Machine-learning estimates, not calculations

Task: estimate the ML-estimated r2SCAN+rVV10 result for P63/mmc MnTe(10-10) on Fm-3m MgO(100).
Answer: work of separation per unit area 0.29 J/m²

Task: estimate the ML-estimated r2SCAN+rVV10 result for cubic LaPb3 (100)/tetragonal Y2BiO2 (001).
Answer: work of separation per unit area 1.95 J/m²

Q: What does ML-estimated r2SCAN+rVV10 give for Re (0001) on LaAlO3 (10−14) (rhombohedral perovskite type) (remark: this method failed a lab check: a work of adhesion's change between two substrates)?
A: The interface separation energy is 1.5 J/m².

Task: estimate the ML-estimated r2SCAN+rVV10 result for CsCl-type TbZn (100)/cubic V3Sn (100).
Answer: work of separation per unit area 3.46 J/m²

Task: estimate the ML-estimated r2SCAN+rVV10 result for Pnnm NiSb2(010) on Pm-3m LaMg(100).
Answer: work of separation per unit area 2.97 J/m²

Q: What does ML-estimated r2SCAN+rVV10 give for C49 ZrSi2 (001)/CsCl-type PrCd (100)?
A: The work of separation per unit area is 2.44 J/m².

Task: estimate the ML-estimated r2SCAN+rVV10 result for Cu (001) on B-terminated Mo2B (001) (CuAl2 type) (remark: this method has passed no lab check, and failed one on pairs that react).
Answer: interface separation energy 3.6 J/m²

Task: estimate the ML-estimated r2SCAN+rVV10 result for bcc Ra (110)/hexagonal K3Sb (0001) (remark: this method failed a lab check: work of separation).
Answer: work of separation per unit area 0.28 J/m²

Q: What does ML-estimated r2SCAN+rVV10 give for tetragonal Ta4N5 (100)/TiSi2 (001) (Cmcm)?
A: The work of separation per unit area is 2.28 J/m².

Task: estimate the ML-estimated r2SCAN+rVV10 result for P63/mmc Pm(0001) on C2/c Ta2O5(100) (remark: this method failed a lab check: work of separation).
Answer: work of separation per unit area 1.91 J/m²

Q: What does ML-estimated r2SCAN+rVV10 give for hexagonal BaAg5 (10-10)/α-Ga (111)?
A: The work of separation per unit area is 1.66 J/m².

Task: estimate the ML-estimated r2SCAN+rVV10 result for P63/mmc PtSb(10-10) on Pm-3m PrHg(100).
Answer: work of separation per unit area 2.33 J/m²